These calculated values have been blurred a little, so none is exact.

We report the approximate r2SCAN (1 0 0) in-plane migration barrier for interstitial P (P_i) diffusion in monoclinic HfO2 (P21/c, -1 charge state) as about 1.76 eV.
Approximate r2SCAN | interstitial Ga (Ga_i) diffusion in fluorite-type CaF2 (Fm-3m, +1 charge state) | migration barrier for 3D diffusion | 1.7 eV
Note that the approximate r2SCAN migration barrier for 3D diffusion for diffusion of the Te_As-V_As complex in zinc-blende GaAs (F-43m, -2 charge state) is about 3.23 eV.
The value we adopt for the approximate r2SCAN migration barrier for 3D diffusion of In migration by the interstitial mechanism in Ge (Fd-3m, diamond-cubic, charge +1) is 1.33 eV.
For the migration barrier for 3D diffusion for Sb migration by the interstitial mechanism in MgO (Fm-3m, rock-salt, charge -1), the approximate r2SCAN value is about 1.18 eV.
Note that the approximate HSE06 migration energy along [0 0 1] for Ca migration by the interstitial mechanism in ZrSiO4 (I41/amd, zircon-type, charge +2) is about 0.09 eV.
The approximate r2SCAN data give the migration barrier for 3D diffusion for interstitial Mg (Mg_i) diffusion in rhombohedral LaAlO3 (R-3c, +2 charge state) (remark: 2 of the search's elastic bands or relaxations gave no result, which could hide a lower path) as 0.13 eV.
Approximate HSE06 migration barrier for 3D diffusion for interstitial N (N_i) diffusion in cuprite Cu2O (Pn-3m, -1 charge state) (remark: At the lowest form the closed shell isn't the lowest electronic state; In HSE06 the form with 2 unpaired electrons is 0.26 eV lower, and its own barrier is 1.32 eV): 1.6 eV.
The migration barrier for 3D diffusion for interstitial Mo (Mo_i) diffusion in tetragonal SrTiO3 (I4/mcm, +6 charge state) (remark: In r2SCAN a form with the displaced host atom further from the guest, or the host further rearranged, lies up to 0.1 eV below the lowest compact form), according to approximate HSE06, is about 3.47 eV.
For Zr migration by the interstitial mechanism in GaP (F-43m, zinc-blende, charge +1, unpaired electrons: 3) (remark: If the spin changes on the way, to 1 unpaired electrons, the barrier in r2SCAN could be as low as 1.49 eV; If the spin changes on the way, to 1 unpaired electrons, the barrier in HSE06 could be as low as 1.59 eV), the migration barrier for 3D diffusion expected from approximate r2SCAN is about 2.3 eV.
Here the (0 0 1) in-plane migration barrier for interstitial F (F_i) diffusion in tetragonal SnO (P4/nmm, -1 charge state) is given by approximate r2SCAN as about 0.47 eV.
The migration energy along [1 0 0] for interstitial Ag (Ag_i) diffusion in ordered ferroelectric Hf0.5Zr0.5O2 (Pc, +2 charge state, unpaired electrons: 1), according to approximate r2SCAN, is 1.49 eV.
The migration barrier for 3D diffusion that approximate HSE06 assigns to interstitial P (P_i) diffusion in corundum Al2O3 (R-3c, -1 charge state) is about 1.02 eV.
For the migration barrier for 3D diffusion of interstitial Cu (Cu_i) diffusion in 3C-SiC (F-43m, +1 charge state), approximate r2SCAN yields about 1.5 eV.
For interstitial Cr (Cr_i) diffusion in orthorhombic YF3 (Pnma, +3 charge state, unpaired electrons: 3) (remark: The lowest form's or the saddle's largest moves, in the smaller cell and then in HSE06, add up to over 0.8 Å, so HSE06's value is less sure), the migration energy along [0 1 0] expected from approximate r2SCAN is about 2.79 eV.
If approximate HSE06 is used for interstitial Co (Co_i) diffusion in wurtzite BeO (P63mc, +1 charge state, unpaired electrons: 2), the resulting (0 0 1) in-plane migration barrier is 0.83 eV.
With the approximate r2SCAN functional, the (0 0 1) in-plane migration barrier for interstitial Cu (Cu_i) diffusion in bulk 2H-MoS2 (P63/mmc, +1 charge state) works out to about 0.66 eV.
